Output of a DFT surrogate (not calculations).

We ran ML-r2SCAN+rVV10 on CaLaAgSe2O [Cmcm, no. 63] and found that its hole mass (along c) is 1.17 m_e.
We ran ML-r2SCAN+U shifted to the HSE06 gap on Sr4InMoO8 [P6_3/m, no. 176] and found that its birefringence at 589 nm is 0.110.
We ran ML-r2SCAN on HfAuV4 [F-43m, no. 216] and found that its rms Fermi velocity is 1.99 ×10⁵ m/s.
When Ni3Zn2Ge [P-6m2, no. 187] is calculated with ML-r2SCAN, the highest plasma frequency is 6.93 eV.
We ran ML-r2SCAN+rVV10 shifted to the HSE06 gap on C20H24F6N6O2Si [P-1] and found that its onset of direct absorption at 10 per μm is 4.25 eV.
When the neutral point defect v_Ga in GaLa3O6 [R-3, no. 148] (Ga-rich growth conditions) is calculated with ML-r2SCAN, the unrelaxed formation energy is 10.7 eV.
We ran ML-r2SCAN on Zr4InVN2 [P4/m, no. 83] and found that its longitudinal sound speed is 6.16 km/s.
When NiCr2V3(PO4)6 [P1, no. 1] is calculated with ML-r2SCAN+U shifted to the HSE06 gap, the onset of direct absorption at 1 per μm is 1.95 eV.
We ran ML-r2SCAN+rVV10 shifted to the HSE06 gap on POF [Pna2_1, no. 33] and found that its birefringence at 589 nm is 0.154.
We ran ML-r2SCAN with HSE06 band edges on Pb vacancy in BaSr3Pb2 [Pmc21] (in the growth that favours it most) (remark: further charges may be stable) and found that its formation energy with Fermi level at valence band top (charge 0) is 0.69 eV.
We ran ML-HSE06 on SmPaO4 [I4_1/amd, no. 141] (remark: 4f levels left out) and found that its estimated least direct gap is 4.69 eV.
We ran ML-r2SCAN on Al6InSn [Pmm2, no. 25] and found that its cohesive energy with spin-orbit coupling is 3.18 eV/atom.
When SP2 [I23, no. 197] is calculated with ML-r2SCAN and r2SCAN+rVV10, the highest polar longitudinal frequency is 506 cm-1.
We ran ML-r2SCAN on W3Rh2Si [Cmmm, no. 65] and found that its elastic constant (C11) is 503 GPa.
We ran ML-r2SCAN+rVV10 on a film of monoclinic CuAl(001) on cubic BAs(111)A, lattice match 2 and found that its shortest distance across is 2.12 Å.
We ran ML-r2SCAN on Nb3As2 [P4/m, no. 83] and found that its resistivity times mean free path along worst axis is 27.5 ×10⁻¹⁶ Ω m².